Surrogate-model predictions

When a substitutional As impurity at the Si site adjacent to a Si self-interstitial in 4H-silicon carbide in No. 186 is calculated with surrogate HSE06, the complex binding energy (positive if bound) for As_Si[+] + Si_i[2-] → (As_Si–Si_i)[-] is 1.33 eV.

When La on Al's site next to Na on Al's site in wurtzite AlN in P63mc is calculated with ML-estimated HSE06, the complex binding energy (positive if bound) for neutral defects is 0.57 eV.

We ran surrogate HSE06 on Te on As's site next to interstitial Li in zinc-blende GaAs in F-43m and found that its complex binding energy (positive if bound) for E_F = E_v + E_g/2 is -0.34 eV.

When a substitutional Ge impurity at the Ga site adjacent to a substitutional Nb impurity at the Ga site in CuAu-I ordered In0.5Ga0.5As in No. 115 (chemically ordered alloy) is calculated with surrogate HSE06, the complex binding energy (positive if bound) for neutral defects is 0.04 eV.

When substitutional N adjacent to Cu at an interstitial site in diamond cubic silicon in No. 227 is calculated with surrogate HSE06, the complex binding energy (positive if bound) for n-type limit, E_F = E_c is 1.4 eV.

We ran ML-estimated HSE06 on a Ga vacancy adjacent to Cu at an interstitial site in β-gallium oxide and found that its complex binding energy (positive if bound) for n-type limit, E_F = E_c is 2.88 eV.

When Ga on Al's site next to N on O's site in alpha-Al2O3 in R-3c is calculated with ML-HSE06, the complex binding energy (positive if bound) for p-type limit, E_F = E_v is 0 eV.

When a substitutional F impurity at the O site adjacent to Cu at an interstitial site in zincite (zinc oxide) is calculated with ML-estimated HSE06, the complex binding energy (positive if bound) for p-type limit, E_F = E_v is -1.08 eV.